formula & symmetry & case & theory & heat capacity at constant volume (C$_{v}$) [MJ/(m³ K)] \\
\hline
As(SeO$_{3}$)Cl & #62 & at 300 K & ML-r²SCAN & 1.8 \\
BaMgP2O7 & Cmm2 & at 300 K & ML-r²SCAN & 2.0 \\
AgAl$_{5}$S$_{8}$ & #216 & at 300 K & ML-r²SCAN & 1.9 \\
Ba$_{2}$BiPuO$_{6}$ & #12 & at 300 K & ML-r2SCAN+U & 2.1 \\